# Estimates from a network trained on simulations

Be₂Ac₂O₅ [#15]
functional: ML-r2SCANh
predicted band gap: 5.75 eV

La in Ta at 550 K
functional: ML-DFT (r2SCAN)
ΔG_seg at grain boundaries: -1.35 eV

PtCoO₂/4H-SiC(0001) contact
functional: ML-DFT (r2SCAN)
γ_int: -3.83 J m⁻²

La₂RaO₄ [#62]
functional: ML-DFT (r2SCAN)
average linear thermal expansivity at room temperature: 11.8 ×10⁻⁶ K⁻¹

Ir₂V₄CN [#164]
functional: ML-hybrid DFT (HSE06)
predicted band gap: 0.00 eV

ordered Cs₀.₇₅K₀.₂₅NbO₃ [#148]
functional: ML-DFT (PBEsol)
enthalpy of formation: -2.54 eV/atom

glassy Al₃₃.₃Na₈.₆Si₅.₇O₂₆.₂N₂₆.₂
functional: ML-DFT (r2SCAN)
remark: a learned potential made the glass
static relative permittivity: 8.9

Ti2Cr [I4/mmm]
functional: ML-PBEsol + SOC
resistivity ρ at 300 K: 56 μΩ cm

CaSiP₂O₈ [#119]
functional: ML-hybrid DFT (HSE06)
predicted band gap: 7.25 eV

Ag₂NiCo₂S [#40]
functional: ML-DFT (r2SCAN)
B0: 121 GPa

amorphous Hf49Al26Mg25 oxide
functional: ML-DFT (r2SCAN)
remark: a learned potential made the glass
static relative permittivity: 14.7

GaSrS₃ [#76], vacancy on the strontium sublattice (VSr)
functional: ML-hybrid DFT (HSE06)
remark: further charges may be stable
trap level Et − Ev (1+/0): 0.51 eV

La₄Ti₃O₁₂(0001) [R-3]/BaSnO₃(110) [Pm-3m] stack
functional: ML-r2SCAN+rVV10 with HSE06 band edges
ΔEv (La₄Ti₃O₁₂ relative to BaSnO₃): 0.63 eV

Co₂SrGe₂As₂O₁₂ [#147]
functional: ML-r2SCAN+U
conduction-band effective mass: 0.41 m_0

PdSn₄/Ge(110) contact
functional: ML-r2SCAN with HSE06 band edges
remark: this method failed a lab check
barrier height ΦBn: 0.69 eV

NdBi2O4I [P4/mmm], (102) surface
functional: ML-DFT (r2SCAN)
γ_surf: 0.54 J m⁻²